PdCu deposited on 6H-SiC(000-1) / ML-r2SCAN with HSE06 band edges (remark: this method failed a lab check) / Schottky barrier Φ_n 1.06 eV
Cs2CdSnTe4 (space group I-4) / ML-r²SCAN / static ε_r 9.5
Tl2AgGaF6 (space group Fm-3m), (110)-oriented surface / ML-r²SCAN / ionization potential 6.48 eV
VAg5B2Se2S6 (space group P-1) / ML-G0W0 with spin-orbit coupling / predicted energy band gap 1.36 eV
La8Ir5Pt (space group I-4) / ML-r²SCAN / predicted energy band gap 0.00 eV
F-43m InP(110)/P2_1/c As2Se3(010) / ML-r2SCAN+rVV10 with HSE06 band edges / valence band offset E_v(InP) − E_v(As2Se3) 0.32 eV
La5Ru2Ga (space group C2) / ML-r²SCAN / electrical resistivity at 300 K 261 μΩ cm
Sr4ON2 (space group Imm2) / ML-r²SCAN / modulus of rigidity 26.6 GPa